At the ML-r2SCAN+rVV10 level, amorphous Co61Si24Ti12Ga3 oxide (remark: a learned potential made the glass) shows a formation energy per atom (E_form) of -2.3 eV atom⁻¹. According to ML-r2SCAN+rVV10, a-Ge-Te-Se-Sb (41 at.% Te, 13 at.% Se and 4 at.% Sb, balance Ge) (remark: a learned potential made the glass) has a formation energy per atom (E_form) of 0.0 eV atom⁻¹. At the ML-r2SCAN+rVV10 level, amorphous aluminum silicon tantalum oxide (Si/(Al+Si+Ta) = 0.2, Ta/(Al+Si+Ta) = 0.08) (remark: a learned potential made the glass) shows a formation energy per atom (E_form) of -3.1 eV atom⁻¹. At the ML-r2SCAN+rVV10 level, amorphous aluminum hafnium titanium oxide (Hf/(Al+Hf+Ti) = 0.36, Ti/(Al+Hf+Ti) = 0.17) (remark: a learned potential made the glass) shows a formation energy per atom (E_form) of -3.4 eV atom⁻¹. At the ML-r2SCAN+rVV10 level, amorphous tin zinc zirconium oxide (Zn/(Sn+Zn+Zr) = 0.31, Zr/(Sn+Zn+Zr) = 0.07) (remark: a learned potential made the glass) shows a formation energy per atom (E_form) of -1.9 eV atom⁻¹. At the ML-r2SCAN+rVV10 level, amorphous Lu44C31O12N13 at 2.341 g/cm³ (remark: a learned potential made the glass) shows a formation energy per atom (E_form) of -1.5 eV atom⁻¹. According to ML-r2SCAN+rVV10, amorphous indium magnesium tin oxide (Mg/(In+Mg+Sn) = 0.25, Sn/(In+Mg+Sn) = 0.23) (remark: a learned potential made the glass) has a formation energy per atom (E_form) of -2.0 eV atom⁻¹. At the ML-r2SCAN+rVV10 level, amorphous N44Al35Hf21 oxide (remark: a learned potential made the glass) shows a formation energy per atom (E_form) of -2.5 eV atom⁻¹. According to ML-r2SCAN+rVV10, amorphous Fe89Al11 oxide (remark: a learned potential made the glass) has a formation energy per atom (E_form) of -2.2 eV atom⁻¹. According to ML-r2SCAN+rVV10, amorphous Ba71In17Si7Zn5 oxide (remark: a learned potential made the glass) has a formation energy per atom (E_form) of -2.7 eV atom⁻¹. At the ML-r2SCAN+rVV10 level, amorphous Hf45In43Zn12 oxide (remark: a learned potential made the glass) shows a formation energy per atom (E_form) of -2.7 eV atom⁻¹. According to ML-r2SCAN+rVV10, amorphous hafnium yttrium tantalum oxide (Y/(Hf+Y+Ta) = 0.19, Ta/(Hf+Y+Ta) = 0.16) (remark: a learned potential made the glass) has a formation energy per atom (E_form) of -3.7 eV atom⁻¹. At the ML-r2SCAN+rVV10 level, a-AlSiLuON (34.6 at.% Al, 5.6 at.% Si, 3 at.% Lu, 34.6 at.% O and 22.1 at.% N) (remark: a learned potential made the glass) shows a formation energy per atom (E_form) of -2.4 eV atom⁻¹. At the ML-r2SCAN+rVV10 level, a-SiB0.036N0.75 (ρ = 2.618 g/cm³) (remark: a learned potential made the glass) shows a formation energy per atom (E_form) of -0.7 eV atom⁻¹. According to ML-r2SCAN+rVV10, a-SiWBTeON (24 at.% Si, 5.8 at.% W, 2.4 at.% B, 2.1 at.% Te, 50.6 at.% O and 15.1 at.% N) (remark: a learned potential made the glass) has a formation energy per atom (E_form) of -2.3 eV atom⁻¹. According to ML-r2SCAN+rVV10, amorphous aluminum silicon strontium oxide (Si/(Al+Si+Sr) = 0.34, Sr/(Al+Si+Sr) = 0.26) (remark: a learned potential made the glass) has a formation energy per atom (E_form) of -3.2 eV atom⁻¹. According to ML-r2SCAN+rVV10, a-TaAlON (27.3 at.% Ta, 2.7 at.% Al, 65.1 at.% O and 4.9 at.% N) (remark: a learned potential made the glass) has a formation energy per atom (E_form) of -2.9 eV atom⁻¹. According to ML-r2SCAN, amorphous Co-Fe-Ta-Zr alloy (23 at.% Fe, 15 at.% Ta and 12 at.% Zr, balance Co) (remark: a learned potential made the glass) has a formation energy per atom (E_form) of 0.0 eV atom⁻¹. According to ML-r2SCAN+rVV10, a-Ta-H-Si (36 at.% H and 28 at.% Si, balance Ta, ρ = 2.002 g/cm³) (remark: a learned potential made the glass) has a formation energy per atom (E_form) of 0.0 eV atom⁻¹. At the ML-r2SCAN+rVV10 level, a-Te-Ge-Se (15 at.% Ge and 5 at.% Se, balance Te) (remark: a learned potential made the glass) shows a formation energy per atom (E_form) of 0.1 eV atom⁻¹. At the ML-r2SCAN+rVV10 level, amorphous tantalum bismuth oxide (Bi/(Ta+Bi) = 0.46) (remark: a learned potential made the glass) shows a formation energy per atom (E_form) of -2.4 eV atom⁻¹. According to ML-r2SCAN+rVV10, a-Te-Y-Sb (15 at.% Y and 10 at.% Sb, balance Te) (remark: a learned potential made the glass) has a formation energy per atom (E_form) of -0.3 eV atom⁻¹. At the ML-r2SCAN level, a-H-B-Zr (18 at.% B and 8 at.% Zr, balance H) (remark: a learned potential made the glass) shows a formation energy per atom (E_form) of -0.7 eV atom⁻¹. At the ML-r2SCAN+rVV10 level, amorphous Hf46La44Ni10 oxide (remark: a learned potential made the glass) shows a formation energy per atom (E_form) of -3.6 eV atom⁻¹.